Approximate values: calculated results with some random noise added.

Next is Te migration by the vacancy mechanism in Si (Fd-3m, diamond-cubic, on Si's site, paired with a vacancy of Si, charge 0, unpaired electrons: 2) (remark: If the spin changes on the way, to 0 unpaired electrons, the barrier in r2SCAN could be as low as 1.95 eV; If the spin changes on the way, to 0 unpaired electrons, the barrier in HSE06 could be as low as 1.97 eV), where approximate HSE06 puts the E_mig for 3D diffusion at 1.93 eV.
This section concerns a vacancy of Ti next to interstitial H in rutile TiO2 (P42/mnm) (remark: sensitive to the host's soft mode), whose metastable E_c − ε(2-/3-) in approximate HSE06 is 2.59 eV.
For Ni in Ru at 700 K, the free energy change per solute atom on segregation from the bulk to grain boundaries expected from approximate r2SCAN is -0.19 eV.
What does approximate r2SCAN give for the work per unit area to separate the interface without relaxation of a CoTi gate on amorphous HfO₂ (remark: a learned potential made the glass)? about 3.6 J m⁻².
We report the approximate r2SCAN metastable ε(+/0) − E_v for N on O's site next to interstitial H in monoclinic ZrO2 (P21/c) as about 0.78 eV.
The approximate HSE06 functional places the binding energy E_b for neutral pair from neutral constituents (isolated defects minus complex) for the F–Sn complex (FO–SnIn) in InGaZnO₄ (P2/m, #10, modeled as an ordered alloy) at about 0.0 eV.
Using approximate r2SCAN+rVV10, we find that the energy per unit area to separate the interface into unrelaxed slabs for monolayer SnS on Ni(110) (remark: the sheet didn't stay whole) is 3.1 J m⁻².
With the approximate PBE0 functional, the binding energy E_b for N_{O}•• + Ti_{Hf}× → (N_{O}-Ti_{Hf})•• (isolated defects minus complex) for the N–Ti complex (NO–TiHf) in zircon-type HfSiO₄ works out to 0.7 eV.
Checked the approximate HSE06 binding energy E_b for neutral pair from neutral constituents (isolated defects minus complex) for the As–vacancy complex (AsGe–VO) in rutile GeO₂ (P4₂/mnm, #136) and got 1.87 eV.
Result for crystalline HfNbN2 on amorphous HfSiO4 with 2 O/nm² between them (remark: a learned potential made the glass), approximate r2SCAN level, work per unit area to separate the interface without relaxation: 2.73 J m⁻².
System: cubic CdF₂(110)/cubic Ca₃BiN(110); functional: approximate r2SCAN+rVV10 with HSE06 band edges; valence band discontinuity ΔE_v (positive if higher in CdF₂): about -5.60 eV.
Result for ErZn12 on AlGaN2(10-10) (remark: this method failed its lab check; 4f levels left out), approximate r2SCAN with HSE06 band edges level, E_c − E_F at the interface: about 2.01 eV.
The value we adopt for the approximate r2SCAN+rVV10 with HSE06 band edges E_F − E_v at the interface of a ZrSiTe contact to single-layer MoSSe (S side down) (remark: this method failed a lab check: a barrier's change between two contacts, against spectra) is 1.33 eV.
Our approximate r2SCAN estimate of the strongest segregation energy for vanadium in Cu at 450 K is about -0.5 eV.
For cubic Ca₃PN(110)/tetragonal Pb₂ZrTiO₆(100) [perovskite (110)], the valence band discontinuity ΔE_v (positive if higher in Ca₃PN) at the approximate r2SCAN+rVV10 with HSE06 band edges level of theory is about 2.2 eV.
The approximate HSE06 data give the metastable E_c − ε(4+/3+) for the La–N complex (LaZr–NO) in HfZrO₄ (Pc, #7, modeled as an ordered alloy) (remark: La_Zr–N_O(+4) has rearranged away from the named sites; La_Zr–N_O(+4) may not be converged) as about 4.66 eV.
